Within an ML model of the study of adsorption in HSE06+D4 (starting from r2SCAN's structures), a (10$\bar{1}$4)-oriented double perovskite La$_{2}$MgGeO$_{6}$ surface is found to have an adsorption energy ΔE_H calculated with HSE06+D4 of 0.26 eV.

Within ML-r²SCAN, Nb$_{6}$AlFe$_{2}$Ru$_{4}$Rh$_{2}$W [R$\bar{3}$m, rhombohedral] is found to have an E$_{form}$ of -0.32 eV/atom.

the interface of β-Al$_{0.5}$Ga$_{1.5}$O$_{3}$ with β-Al$_{0.75}$In$_{0.25}$GaO$_{3}$ on β-Al$_{0.75}$Ga$_{1.25}$O$_{3}$($\bar{2}$01) was studied in an ML model of a dielectric-dependent hybrid+SOC (remark: this method failed a lab check), where its barrier height for holes going from the first layer to the second layer equals -0.14 eV.

CaGa$_{2}$TiO$_{6}$ [R3, rhombohedral] was studied in ML-HSE, where its high-frequency dielectric constant equals 4.13.

Tb$_{2}$YbMg$_{3}$PdPt$_{2}$ [P3m1, trigonal] was studied in ML-r²SCAN, where its shear modulus equals 26.4 GPa.

Fe$_{3}$Sb$_{5}$PtSe$_{8}$ [P2$_{1}$/m, monoclinic] was studied in ML-r2SCAN+rVV10, where its ħω_p equals 1.30 eV.

Within ML-r²SCAN, VSnH$_{2}$Pd$_{4}$ [Immm, orthorhombic] is found to have an E$_{form}$ of -0.27 eV/atom.

A native O interstitial in ScTiSbO$_{6}$ [P2$_{1}$2$_{1}$2, orthorhombic] was studied in ML-HSE (remark: further charges may be stable), where its charge-state transition level (0/-) referenced to the VBM equals 2.83 eV.

Within ML-r2SCAN+rVV10 with HSE06 band edges, a Cu (111) contact to 1L-PtS$_{2}$ (remark: this method failed a lab check) is found to have a φ$_{Bn}$ of 1.02 eV.

amorphous Sc$_{0.66}$Si$_{0.31}$Al$_{0.03}$O$_{1.66}$ was studied in ML-r²SCAN (remark: a learned potential made the glass), where its formation energy equals -3.39 eV/atom.

Within ML-r²SCAN, the (001) surface of CsMg(BBr4)3 [Pmmn] is found to have an ionization energy of 7.14 eV.

amorphous silicon titanium tantalum oxynitride (Ti/(Si+Ti+Ta) = 0.41, Ta/(Si+Ti+Ta) = 0.1, N/(N+O) = 0.27) was studied in ML-r²SCAN (remark: a learned potential made the glass), where its predicted band gap including tail states equals 2.10 eV.

Ni(001) on Ga2O3(11−20) (corundum structure) was studied in ML-r2SCAN+rVV10 with HSE06 band edges, where its φ$_{Bn}$ equals 0.88 eV.

The (110) surface of Ag3(AsO4)2 [P1] was studied in ML-r²SCAN, where its ionization energy equals 7.12 eV.

Within ML-r²SCAN, Mg2Zr3Zn3C4Se2 [P-3m1] is found to have a predicted bandgap of 0.00 eV.

Within ML-r²SCAN, amorphous Co$_{0.46}$B$_{0.32}$Mo$_{0.22}$ (remark: a learned potential made the glass) is found to have a formation energy of 0.00 eV/atom.

a film of rhombohedral La$_{2}$GeI$_{2}$ (0001) on trigonal Ho$_{2}$O$_{2}$Se (0001) was studied in ML-r2SCAN+rVV10 (remark: this method failed a lab check), where its work of separation W$_{sep}$ equals 0.26 J/m2.

As replacing S in ordered Mg$_{0.75}$Hg$_{0.25}$S [P$\bar{4}$3m, cubic] was studied in an ML model of the study of a defect (r2SCAN, against HSE06's band edges) (remark: further charges may be stable), where its formation energy of the defect with the Fermi level at mid-gap, under growth conditions that favour it equals 2.70 eV.

AgHg2InS4 [I-42m] was studied in ML-r2SCAN+rVV10, where its effective mass of a hole (m*$_{h}$) equals 0.87 m_0.

Within ML-r²SCAN, Cr$_{4}$B$_{6}$S$_{15}$ [R3, rhombohedral] is found to have a total (electronic + ionic) dielectric constant of 9.8.

P6/mmm YCu5(0001) on C2/m NbSb2(10-1) was studied in ML-r2SCAN+rVV10 (remark: this method failed a lab check), where its work of separation W$_{sep}$ equals 1.99 J/m2.

Within an ML model of a dielectric-dependent hybrid+SOC, the interface of CaSn$_{0.5}$Ti$_{0.5}$O$_{3}$ with KNbO$_{3}$ on SrSnO$_{3}$(001) (remark: this method failed a lab check) is found to have a barrier height for electrons going from the first layer to the second layer of -1.55 eV.

Within ML-r²SCAN, Ta$_{9}$NbAlW$_{3}$ [Pmmm, orthorhombic] is found to have a ħω_p of 3.91 eV.

amorphous Hf$_{0.65}$Ba$_{0.29}$Pb$_{0.06}$O$_{1.65}$ was studied in ML-r2SCAN+rVV10 (remark: a learned potential made the glass), where its modulus of elasticity in tension equals 84 GPa.